film of KNdTe2 (10-14) [R-3m] on germanium (100) [Fd-3m] / ML-r2SCAN+rVV10 with HSE06 band edges (remark: 4f levels left out) / valence offset (film less substrate) -1.08 eV
film of gallium fluoride (01-12) [R-3c] on silica (10-11) [P3_221], lattice match 2 / ML-r2SCAN+rVV10 with HSE06 band edges / valence offset (film less substrate) -2.30 eV
film of aluminum fluoride (01-12) [R-3c] on titanium dioxide (101) [I4_1/amd] / ML-r2SCAN+rVV10 with HSE06 band edges / valence offset (film less substrate) -2.93 eV
film of TlErS2 (0001) [R-3m] on tin dioxide (101) [P4_2/mnm], lattice match 2 / ML-r2SCAN+rVV10 with HSE06 band edges (remark: 4f levels left out) / valence offset (film less substrate) 3.24 eV
film of platinum dioxide (010) [Pnnm] on zinc oxide (11-20) [P6_3mc] / ML-r2SCAN+rVV10 with HSE06 band edges / valence offset (film less substrate) 0.50 eV
film of hafnium oxide (10-1) [P2_1/c] on barium telluride (100) [Fm-3m] / ML-r2SCAN+rVV10 with HSE06 band edges / valence offset (film less substrate) -2.63 eV
film of Ca3BiN (110) [Pm-3m] on AlGa3N4 (010) [Cm] [wurtzite (11-20)] / ML-r2SCAN+rVV10 with HSE06 band edges / valence offset (film less substrate) 2.98 eV
film of zinc aluminate (111) [Fd-3m] on germanium dioxide (110) [P4_2/mnm] / ML-r2SCAN+rVV10 with HSE06 band edges / valence offset (film less substrate) 1.54 eV
film of lithium oxide (111) [Fm-3m] on silicon (110) [Fd-3m] / ML-r2SCAN+rVV10 with HSE06 band edges / valence offset (film less substrate) -1.19 eV
Fd-3m Y2Ti2O7(100) on Pmc21 ScAlN2(100) [wurtzite (11-20)], fit 3 / ML-r2SCAN+rVV10 with HSE06 band edges / valence offset (film less substrate) -1.81 eV
film of CdZnTe2 (100) [P-4m2] [zincblende (110)] on rubidium hexachlorotellurate (100) [Fm-3m], lattice match 2 / ML-r2SCAN+rVV10 with HSE06 band edges / valence offset (film less substrate) 1.52 eV
film of cesium chloride (110) [Pm-3m] on ScAl3N4 (010) [Cm] [wurtzite (11-20)] / ML-r2SCAN+rVV10 with HSE06 band edges / valence offset (film less substrate) -1.91 eV
film of calcium sulfate (100) [Cmcm] on LiRhO2 (10-14) [R-3m] / ML-r2SCAN+rVV10 with HSE06 band edges / valence offset (film less substrate) -3.04 eV
film of CuPN2 (100) [I-42d] on HZO (101) [P-1] [baddeleyite (-101)] / ML-r2SCAN+rVV10 with HSE06 band edges / valence offset (film less substrate) 2.10 eV
film of lithium sulfide (111) [Fm-3m] on hafnium oxide (010) [Pbca] / ML-r2SCAN+rVV10 with HSE06 band edges / valence offset (film less substrate) 1.74 eV
I4122 CdAs2(100) on Cmcm Ta3N5(110), fit 2 / ML-r2SCAN+rVV10 with HSE06 band edges / valence offset (film less substrate) 1.43 eV
film of RbTmS2 (0001) [R-3m] on Zn2PN3 (100) [Cmc2_1] / ML-r2SCAN+rVV10 with HSE06 band edges (remark: 4f levels left out) / valence offset (film less substrate) 2.72 eV
film of lanthanum copper oxysulfide (102) [P4/nmm] on Ba2ZrO4 (001) [I4/mmm] / ML-r2SCAN+rVV10 with HSE06 band edges / valence offset (film less substrate) 2.04 eV
F-43m LiZnN(110) on C2/c Ta2O5(100) / ML-r2SCAN+rVV10 with HSE06 band edges / valence offset (film less substrate) 2.60 eV
film of zinc selenide (110) [F-43m] on BST50 (110) [I4mm] [perovskite (100)] / ML-r2SCAN+rVV10 with HSE06 band edges / valence offset (film less substrate) 1.84 eV
film of scandium nitride (100) [Fm-3m] on zirconium germanate (001) [I4_1/a] / ML-r2SCAN+rVV10 with HSE06 band edges / valence offset (film less substrate) 3.51 eV
film of Ca4P2O (110) [I4/mmm] on CaZn2P2 (0001) [P-3m1] / ML-r2SCAN+rVV10 with HSE06 band edges / valence offset (film less substrate) -0.06 eV
P63mc InN(11-20) on R-3c AlF3(10-14) / ML-r2SCAN+rVV10 with HSE06 band edges / valence offset (film less substrate) 4.86 eV
film of In4Sn3O12 (01-1) [P-1] on lead titanate (100) [P4mm] / ML-r2SCAN+rVV10 with HSE06 band edges / valence offset (film less substrate) -1.40 eV
film of dicalcium aluminate (010) [Ima2] on barium orthovanadate (01-12) [R-3m] / ML-r2SCAN+rVV10 with HSE06 band edges / valence offset (film less substrate) 1.02 eV
film of HoNiSb (110) [F-43m] on indium arsenide (100) [F-43m] / ML-r2SCAN+rVV10 with HSE06 band edges (remark: 4f levels left out) / valence offset (film less substrate) 0.45 eV
Pnma SrCaSi(001) on I-42d CdSiAs2(110) / ML-r2SCAN+rVV10 with HSE06 band edges / valence offset (film less substrate) 0.46 eV
film of SrZn2P2 (0001) [P-3m1] on CaIn2P2 (0001) [P6_3/mmc] / ML-r2SCAN+rVV10 with HSE06 band edges / valence offset (film less substrate) -0.52 eV
Pnma Sr3SiO(100) on Fm-3m CaO(100) / ML-r2SCAN+rVV10 with HSE06 band edges / valence offset (film less substrate) 3.88 eV
P-3m1 CaCd2As2(0001) on C2/m As2Te3(001) / ML-r2SCAN+rVV10 with HSE06 band edges / valence offset (film less substrate) 0.45 eV
film of InSbS3 (001) [Pnma] on zinc gallate (100) [Fd-3m] / ML-r2SCAN+rVV10 with HSE06 band edges / valence offset (film less substrate) 2.34 eV
Pm-3m Sr3BiN(110) on F-43m GaAs(110) / ML-r2SCAN+rVV10 with HSE06 band edges / valence offset (film less substrate) 1.13 eV